Values estimated by a neural network for possibly hypothetical materials:

Task: estimate the ML-r²SCAN+rVV10 result for AgAuI2Cl2 in C2/c.
Answer: predicted direct gap E_g,dir with spin-orbit coupling included 0.80 eV

Task: estimate the ML-HSE06 result for CaPdO3 in Pnma.
Answer: predicted direct gap E_g,dir with spin-orbit coupling included 1.56 eV

Task: estimate the ML-GW (G0W0@r²SCAN) result for Zn2P2Se6 in R-3.
Answer: predicted direct gap E_g,dir with spin-orbit coupling included 2.67 eV

Q: What does ML-GW (G0W0@r²SCAN) give for Ga2AsSb in R3m?
A: The predicted direct gap E_g,dir with spin-orbit coupling included is 0.40 eV.

Task: estimate the ML-r2SCAN result for CoSbP in Pca21.
Answer: predicted direct gap E_g,dir with spin-orbit coupling included 0.48 eV

Q: What does ML-HSE06 give for BTeF in I-4m2?
A: The predicted direct gap E_g,dir with spin-orbit coupling included is 2.81 eV.

Task: estimate the ML-r2SCAN result for Rb2La4TaNbO12 in C2/m.
Answer: predicted direct gap E_g,dir with spin-orbit coupling included 3.94 eV

Q: What does ML-r²SCAN+rVV10 give for LiYTePbS4 in P21?
A: The predicted direct gap E_g,dir with spin-orbit coupling included is 1.17 eV.

Task: estimate the ML-HSE06 result for MgCa2Zn2Te5 in I-4m2.
Answer: predicted direct gap E_g,dir with spin-orbit coupling included 1.97 eV

Task: estimate the ML-HSE06 result for CaZnO2 in P3121.
Answer: predicted direct gap E_g,dir with spin-orbit coupling included 4.08 eV

Task: estimate the ML-HSE06 result for RbVO2(SO4) in P212121.
Answer: predicted direct gap E_g,dir with spin-orbit coupling included 3.33 eV

Task: estimate the ML-HSE06 result for TlHfF5 in P21/c.
Answer: predicted direct gap E_g,dir with spin-orbit coupling included 5.99 eV